Surrogate-model predictions

Calculations on orthorhombic CdP₂(010)/orthorhombic AlGaN₂(010) [wurtzite (10-10)] with ML-predicted r2SCAN+rVV10 yield a work of separation of 1.07 J/m².
With ML-predicted r2SCAN+rVV10, we obtain for rhombohedral Bi₃Se₄(0001)/cubic TlCl(100) (remark: this method failed a lab check: work of separation) a work of separation of 0.2 J/m².
With ML-predicted r2SCAN+rVV10, we obtain for cubic ScPtSb(110)/tetragonal ZnGeP₂(110) a work of separation of 1.53 J/m².
With ML-predicted r2SCAN+rVV10, we obtain for orthorhombic Y₄C₅(010)/orthorhombic Al₂TiO₅(010) (remark: this method failed a lab check: work of separation) a work of separation of 1.73 J/m².
With ML-predicted r2SCAN+rVV10, we obtain for Co(0001) on BaF2(110) (fluorite structure) (remark: this method failed a lab check: a work of adhesion's change between two substrates) a work of separation of 0.44 J/m².
Calculations on hexagonal ZrTe(101̄1)/rhombohedral Cr₂O₃(011̄2) with ML-predicted r2SCAN+rVV10 (remark: this method failed a lab check: work of separation) yield a work of separation of 2.93 J/m².
Calculations on tetragonal Mn₂Au(001)/orthorhombic Sc₂Te₃(001) with ML-predicted r2SCAN+rVV10 (remark: this method failed a lab check: work of separation) yield a work of separation of 1.28 J/m².
With ML-predicted r2SCAN+rVV10, we obtain for cubic V(111)/rhombohedral RbLuO₂(101̄4) (remark: this method failed a lab check: work of separation) a work of separation of 1.57 J/m².
With ML-predicted r2SCAN+rVV10, we obtain for cubic Th(111)/trigonal ZrS₂(0001) (remark: this method failed a lab check: work of separation) a work of separation of 2.46 J/m².
With ML-predicted r2SCAN+rVV10, we obtain for hexagonal TiSe(101̄0)/monoclinic In₂Ge₂O₇(010) (remark: this method failed a lab check: work of separation) a work of separation of 1.47 J/m².
Calculations on hexagonal Ti(101̄0)/orthorhombic Cu₃Al(100) with ML-predicted r2SCAN+rVV10 yield a work of separation of 3.65 J/m².
With ML-predicted r2SCAN+rVV10, we obtain for cubic Ni₃Ge(111)/hexagonal LiPd(101̄0) a work of separation of 3.14 J/m².
With ML-predicted r2SCAN+rVV10, we obtain for Ru(0001) on a B-terminated Mo₂B(001) (CuAl2 type) substrate (remark: this method has passed no lab check, and failed one on pairs that react) a work of separation of 5.05 J/m².
With ML-predicted r2SCAN+rVV10, we obtain for tetragonal V₅Si₃(100)/tetragonal In(110) a work of separation of 2.91 J/m².
With ML-predicted r2SCAN+rVV10, we obtain for cubic CoAl₂O₄(111)/tetragonal SnO₂(101) a work of separation of 2.14 J/m².
Calculations on cubic Ag(111)/orthorhombic Ni₂Ge(100) with ML-predicted r2SCAN+rVV10 yield a work of separation of 2.08 J/m².
Calculations on cubic Pb(111)/cubic LiF(100) with ML-predicted r2SCAN+rVV10 (remark: this method failed a lab check: work of separation) yield a work of separation of 0.24 J/m².
Calculations on orthorhombic Ca₂SnO₄(101)/orthorhombic CaZrO₃(100) with ML-predicted r2SCAN+rVV10 yield a work of separation of 1.38 J/m².
Calculations on TiN(001) on Pd-ended PdCoO2(0001) (delafossite structure) with ML-predicted r2SCAN+rVV10 (remark: this method has passed no lab check, and failed one on pairs that react) yield a work of separation of 3.11 J/m².
Calculations on cubic LaMg₃(111)/orthorhombic GeSe(100) with ML-predicted r2SCAN+rVV10 (remark: this method failed a lab check: work of separation) yield a work of separation of 1.65 J/m².
With ML-predicted r2SCAN+rVV10, we obtain for Sr(001) on a Mg-terminated MgB₂(0001) (aluminium diboride type) substrate (remark: this method has passed no lab check, and failed one on pairs that react) a work of separation of 0.99 J/m².
With ML-predicted r2SCAN+rVV10, we obtain for trigonal BaZnO₂(0001)/orthorhombic LaInO₃(110) a work of separation of 2.03 J/m².
Calculations on cubic HoTl(110)/orthorhombic TaNi₃(100) with ML-predicted r2SCAN+rVV10 yield a work of separation of 3.26 J/m².
Calculations on cubic Rb₂S(110)/tetragonal AlGaAs₂(112) [zincblende (110)] with ML-predicted r2SCAN+rVV10 yield a work of separation of 0.88 J/m².